Machine-learning estimates, not calculations

Task: estimate the ML-estimated r2SCAN+rVV10 result for RuAl(110) on Ti-ended Ti3SiC2(0001) (312 MAX structure) (remark: this method has passed no lab check, and failed one on pairs that react).
Answer: work of separation 4.9 J/m²

Q: What does ML-estimated r2SCAN+rVV10 give for Ni2Si(101) on Cs2S(001) (remark: this method failed a lab check: work of separation)?
A: The work of separation is 0.9 J/m².

Q: What does ML-estimated r2SCAN+rVV10 give for Cr3C2(101) on V2GaC(10-10)?
A: The work of separation is 4.6 J/m².

Task: estimate the ML-estimated r2SCAN+rVV10 result for Ge(100) on Zn2SiO4(11-20).
Answer: work of separation 1.4 J/m²

Q: What does ML-estimated r2SCAN+rVV10 give for Ti(10-10) on ScSi(010)?
A: The work of separation is 3 J/m².

Q: What does ML-estimated r2SCAN+rVV10 give for LaZn5(10-10) on Hf2Ge(211)?
A: The work of separation is 2.8 J/m².

Q: What does ML-estimated r2SCAN+rVV10 give for Cr(110) on Al-ended Ti2AlN(0001) (211 MAX structure) (remark: this method has passed no lab check, and failed one on pairs that react)?
A: The work of separation is 3.7 J/m².

Q: What does ML-estimated r2SCAN+rVV10 give for Cr(110) on K(110)?
A: The work of separation is 1 J/m².

Task: estimate the ML-estimated r2SCAN+rVV10 result for Pnma Ir2Si(001) on Pm-3m KZnF3(100) (remark: this method failed a lab check: work of separation).
Answer: work of separation 0.8 J/m²

Q: What does ML-estimated r2SCAN+rVV10 give for Cmcm ZrSi(001) on I4/mmm TiAl3(112)?
A: The work of separation is 3 J/m².

Task: estimate the ML-estimated r2SCAN+rVV10 result for Pmmn Ag3Sn(100) on Pm-3m ZrRh3(100).
Answer: work of separation 3.2 J/m²

Task: estimate the ML-estimated r2SCAN+rVV10 result for CdTe(110) on Sb2Se3(100).
Answer: work of separation 0.2 J/m²